Estimates, from a fitted model

# ML-estimated band gap [eV]; ML-estimated energy of formation [eV atom⁻¹]; ML-estimated room-temperature thermal conductivity [W/mK]; ML-estimated Debye θ [K]
Zn2SmInTe5 (Cmc21) is 1.1 -0.80 0.80 186
KCeHgSe2.55S0.45 is 2.0 -1.45 0.63 166
Tl2Sn(SbS3)2 (P-3) is 1.5 -0.39 0.69 173
Na2As3 is 1.0 -0.36 1.38 233
Lu1.8Al0.2O3 is 5.9 -3.83 5.2 404
Cd0.6Zn0.2In2.1Ag0.1Se4 is 1.5 -0.65 1.53 188
Sn0.9Pd0.1O is 1.8 -1.45 2.91 263
Ca0.3Sn0.7S (Fm-3m) is 1.1 -1.03 1.24 265
Ba0.92Hg0.08Te is 2.7 -1.88 1.51 162
TbTa0.98V0.02O4 is 4.7 -3.55 2.77 414
Ag2FS2 is 1.8 -0.55 2.78 175
InSbPb2S5 is 1.5 -0.49 0.70 196
Hf0.16Ti0.84Se2 is 0.08 -1.25 2.68 226
Al2SrS4 is 5.0 -1.74 2.29 337
Sn0.6Ca0.4O is 2.4 -2.18 3.50 270
TbI0.85Br0.15O4 is 3.9 -1.88 1.40 286